# ML estimates for materials that may not exist (not first-principles results)

When Zr3Co3Al (space group Cmcm, #63) is calculated with ML-r2SCAN, the resistivity ρ at 300 K is 78 uOhm cm.
We ran ML-r2SCAN on SmRuC2 (space group Cmcm, #63) and found that its resistivity ρ at 300 K is 58 uOhm cm.
We ran ML-PBEsol on Rb3Cd7 (space group Cmmm, #65) and found that its resistivity ρ at 300 K is 66 uOhm cm.
We ran ML-PBEsol with spin–orbit coupling on Ru3P4 (space group C2/m) and found that its resistivity ρ at 300 K is 51 uOhm cm.
When Ta4N3 (space group R-3m, #166) is calculated with ML-PBEsol, the resistivity ρ at 300 K is 21.2 uOhm cm.
When Zr5ZnPd15Rh5 (space group Cmc21, #36) is calculated with ML-r2SCAN, the resistivity ρ at 300 K is 34.9 uOhm cm.
We ran ML-PBEsol with spin–orbit coupling on Pt5AgSi (space group P4/mmm, #123) and found that its resistivity ρ at 300 K is 16.6 uOhm cm.
We ran ML-r2SCAN on SmIr2Si2 (space group P4/nmm, #129) and found that its resistivity ρ at 300 K is 44.0 uOhm cm.
When Mg5ScSiNi (space group I4/mcm, #140) is calculated with ML-r2SCAN, the resistivity ρ at 300 K is 23.2 uOhm cm.
When Rh2Zn3Ge (space group Fd-3m) is calculated with ML-r2SCAN, the resistivity ρ at 300 K is 43.8 uOhm cm.
When Fe8CuMoN (space group P21/c, #14) is calculated with ML-PBEsol, the resistivity ρ at 300 K is 56 uOhm cm.
We ran ML-PBEsol on TiNiSi-type MnNiSi and found that its resistivity ρ at 300 K is 33.6 uOhm cm.
When IrPd8Pt2 (space group C2/m) is calculated with ML-r2SCAN, the resistivity ρ at 300 K is 18.3 uOhm cm.
When V3AsSe2 (space group Pm-3m, #221) is calculated with ML-r2SCAN, the resistivity ρ at 300 K is 84 uOhm cm.
When BiPdTe (space group P213) is calculated with ML-PBEsol with spin–orbit coupling, the resistivity ρ at 300 K is 37.5 uOhm cm.
We ran ML-r2SCAN on Sc2O (space group I41/amd) and found that its resistivity ρ at 300 K is 52 uOhm cm.
We ran ML-r2SCAN on Y5Sb3 (space group P4/nmm) and found that its resistivity ρ at 300 K is 50 uOhm cm.
When Mg2AgGa2 (space group P4/mbm, #127) is calculated with ML-r2SCAN, the resistivity ρ at 300 K is 13.3 uOhm cm.
When Mn5ZnGa4 (space group P4/mmm, #123) is calculated with ML-r2SCAN, the resistivity ρ at 300 K is 23.2 uOhm cm.
When La2Nb3Tc6Bi3Sb4 (space group P4/mmm) is calculated with ML-PBEsol, the resistivity ρ at 300 K is 62 uOhm cm.
When YGaGe (space group P63/mmc, #194) is calculated with ML-r2SCAN, the resistivity ρ at 300 K is 40.0 uOhm cm.
We ran ML-r2SCAN on Os2Zn3 (space group I4/mmm, #139) and found that its resistivity ρ at 300 K is 24.0 uOhm cm.
When Mg6Ti5Si2O4 (space group Pmmm) is calculated with ML-PBEsol, the resistivity ρ at 300 K is 44.5 uOhm cm.
We ran ML-r2SCAN on Sr2TaSi6Ru3Rh3 (space group P4/nmm) and found that its resistivity ρ at 300 K is 27.7 uOhm cm.
When Sm3Ni2B2Cu3 (space group I4/mmm, #139) is calculated with ML-r2SCAN, the resistivity ρ at 300 K is 50 uOhm cm.
When Hf2Pd2Cu2InGa (space group P-4m2) is calculated with ML-PBEsol, the resistivity ρ at 300 K is 35.3 uOhm cm.
We ran ML-r2SCAN on ScMgCd14 (space group P4/mmm, #123) and found that its resistivity ρ at 300 K is 14.9 uOhm cm.
When Ba2Ni11P9 (space group Fddd, #70) is calculated with ML-r2SCAN, the resistivity ρ at 300 K is 73 uOhm cm.
We ran ML-r2SCAN on YRhGe3 (space group I4mm, #107) and found that its resistivity ρ at 300 K is 31.9 uOhm cm.
When RbAu4Pb4 (space group C2/c, #15) is calculated with ML-PBEsol, the resistivity ρ at 300 K is 73 uOhm cm.
We ran ML-PBEsol on Rb3ThPu2S6 (space group C2/m) and found that its resistivity ρ at 300 K is 120 uOhm cm.
We ran ML-r2SCAN on CaMgCd3Hg3O2 (space group Pnma, #62) and found that its resistivity ρ at 300 K is 25.4 uOhm cm.